Throughout this document, values are a machine-learned model's estimates of what the named functional would produce, not calculations or measurements. Some random noise has been added.

The surrogate r2SCAN result for the segregation energy (best interface site versus semiconductor bulk, negative values favour pile-up) of a single Ta interstitial at the interface that Ge(001) forms with PrYO3 (remark: an idealized interface; a learned potential made the glass) is about -3.60 eV.
The interfacial segregation energy that surrogate r2SCAN assigns to the Ta interstitial at an interface site in the EuSi2/Si(110) stack (remark: an idealized interface) is about -3.2 eV.
For the As-Ga pair (As_{O}–Ga_{N}) in Si2N2O (Cmc21), the pairing energy (neutral defects, > 0 is attractive) expected from surrogate HSE06 is about 1.7 eV.
With surrogate r2SCAN, the segregation energy per atom (most stable interface position minus a position inside the semiconductor) for one In atom in place of a host Si atom placed at the Rh (fcc)-on-Si(001) interface (remark: an idealized interface) is -1.5 eV.
[surrogate r2SCAN] The relaxed adhesion energy (work per area to split the interface, minimized over which surface keeps the impurity) for the Na(110)-on-N-terminated tungsten carbide-type TaN(0001) interface carrying 0.57 ML of H (remark: not checked against measurements) is about 1.63 J m⁻².
The surrogate HSE06 Eb (neutral defects, isolated defects minus complex) for Y on Si's site next to Zr on Si's site in zinc-blende SiGe (F-43m, an ordered alloy) is about 2.09 eV.
The surrogate r2SCAN interfacial work of separation for a layer of Sn(100) on a substrate of Nb-terminated Nb2AlC(0001) with 8.0 S atoms per square nanometre sandwiched between them (remark: not checked against measurements) is 0.3 J m⁻².
Within the surrogate HSE06 approximation, the complex binding energy for neutral defects (positive = bound) for a complex of Sb on the Si site and Au on the Ge site in zincblende SiGe (F-43m, alloy in an ordered configuration) takes the value about 1.3 eV.
The table lists the surrogate r2SCAN relaxed adhesion energy (work per area to split the interface, minimized over which surface keeps the impurity) for the interface between Cu(111) and MgF2(110) containing 0.64 ML of Cl (remark: not checked against measurements) as 0.1 J m⁻².
In the surrogate HSE06 description of diamond cubic Si (Fd-3m) containing an interstitial Li atom attached to a vacancy with one S on neighbouring lattice sites, the interstitial trapping energy (energy before capture minus energy after, neutral charge states throughout) is about 1.85 eV.
The surrogate r2SCAN data give the work of separation (relaxed, with the impurity staying on whichever surface gives the lower energy) for the La(001)/Hf-terminated SrHfO3(101) interface with O at 4.5 atoms per nm² (remark: not checked against measurements) as 1.7 J m⁻².
The surrogate HSE06 number for the pairing energy (energy released on pairing) for neutral pair from neutral constituents of an interstitial Ni atom paired with an interstitial Ag atom in diamond-cubic germanium (Fd-3m, cubic) is 0.97 eV.
Based on surrogate HSE06, the association energy for neutral defects (> 0 is attractive) for a pair made of the W interstitial and a Bi dopant on an O site in monoclinic HfO2 (P2_1/c, no. 14) is estimated at 2.6 eV.
